Predictions of a model fitted to DFT for known or invented materials.

| crystal | space group | case | method | remark | result |
|---|---|---|---|---|---|
| amorphous La59Ta24Nb17 oxide | - | - | ML-DFT (r2SCAN) | a learned potential made the glass | static k value 22.7 |
| La₃Au₃Sb₄ | I-43d, No. 220 | - | ML-DFT (r2SCAN) | - | bulk modulus B 78 GPa |
| Nb₃V₈In | P3m1, No. 156 | - | ML-DFT (r2SCAN) | - | bulk modulus B 182 GPa |
| Zn₂PtSiN₄ | Pmn2₁, No. 31 | - | ML-DFT (r2SCAN) | - | εs 13.6 |
| AlP₀.₂₅Sb₀.₇₅–In₀.₃₇₅Al₀.₃₁₂₅Ga₀.₃₁₂₅As heterointerface, (001) orientation, at the in-plane lattice constant of InP | - | - | ML-HSE06 + SOC | this method failed a lab check | ΔEv (AlP₀.₂₅Sb₀.₇₅ relative to In₀.₃₇₅Al₀.₃₁₂₅Ga₀.₃₁₂₅As) 0.32 eV |
| Sc₃Pd₂Al | P4/mmm, No. 123 | - | ML-DFT (r2SCAN) | - | shear modulus 43.0 GPa |
| Ba6CaGa7CuGe9 | P2/m | - | ML-DFT (r2SCAN) | - | predicted bandgap 0.00 eV |
| Sc₂ThN₃ | P-3m1, No. 164 | - | ML-DFT (r2SCAN) | - | bulk modulus B 193 GPa |
| GaZr5S8 | I4mm | - | ML-DFT (r2SCAN) | - | electrical resistivity at 300 K 129 μΩ-cm |
| BaTa2O6 | P-31m | - | ML-DFT (r2SCAN) | - | shear modulus 37.8 GPa |
| Pd | Fm-3m | dilute Co solute | ML-DFT (r2SCAN) | - | solution energy E_sol (elemental solute reference) -0.13 eV |
| fcc Al(111)/cubic LaAlO₃(110) | - | - | ML-r²SCAN+rVV10 with HSE06 band edges | this method failed a lab check | n-type SBH 0.58 eV |
| ZrCaS₄ | Cmmm, No. 65 | - | ML-r²SCANh | - | εs 13.2 |
| rubidium hexafluoroplatinate(IV) (Rb₂PtF₆) | P4/n, No. 85 | - | ML-hybrid DFT (HSE06) | - | ion-clamped dielectric constant 2.26 |
| C₉H₁₀PO₉As | P-1, No. 2 | - | ML-r²SCAN+rVV10 | - | predicted bandgap 3.26 eV |
| dicalcium stannate (Ca₂SnO₄) | Pmc2₁, No. 26 | (010) face | ML-DFT (r2SCAN) | - | surface energy σ 1.24 J/m² |